ML estimates for real and hypothetical materials.

When cubic Ga<sub>4</sub>Si<sub>12</sub>C<sub>15</sub> [I-43m, No. 217] is calculated with ML-hybrid DFT (HSE06), the estimated band gap is 2.41 eV. We ran ML-hybrid DFT (HSE06) on triclinic Ba₁₀TeSeS₈ [P-1] and found that its estimated band gap is 2.75 eV. We ran ML-hybrid DFT (HSE06) on monoclinic CdHCl [P2<sub>1</sub>/c, No. 14] and found that its estimated band gap is 3.45 eV. We ran ML-hybrid DFT (HSE06) on orthorhombic Hf<sub>7</sub>TiTeO<sub>9</sub> [Cmme, No. 67] and found that its estimated band gap is 0.03 eV. When orthorhombic LiRhHfO<sub>4</sub> [Imma, No. 74] is calculated with ML-DD-r2SCANH with spin-orbit coupling, the estimated band gap is 3.84 eV. When orthorhombic Ta<sub>2</sub>NbMoTe<sub>8</sub> [Imm2, No. 44] is calculated with ML-hybrid DFT (HSE06), the estimated band gap is 0.00 eV. When triclinic K<sub>2</sub>GeTe<sub>3</sub> [P-1, No. 2] is calculated with ML-hybrid DFT (HSE06), the estimated band gap is 1.55 eV. We ran ML-hybrid DFT (HSE06) on tetragonal BaBe<sub>2</sub>P<sub>2</sub> [I4/mmm, No. 139] and found that its estimated band gap is 0.91 eV. We ran ML-hybrid DFT (HSE06) on tetragonal Ce<sub>3</sub>PuSe<sub>4</sub>Cl<sub>4</sub> [P4mm, No. 99] and found that its estimated band gap is 1.74 eV. We ran ML-hybrid DFT (HSE06) on orthorhombic PrAlO<sub>3</sub> [Pnma, No. 62] (remark: 4f levels left out) and found that its estimated band gap is 5.91 eV. When tetragonal Li<sub>2</sub>FeCoSb<sub>2</sub> [I4/mmm, No. 139] is calculated with ML-hybrid DFT (HSE06), the estimated band gap is 0.00 eV. When tetragonal Rb<sub>2</sub>AuI<sub>5</sub> [I4mm, No. 107] is calculated with ML-hybrid DFT (HSE06), the estimated band gap is 0.78 eV.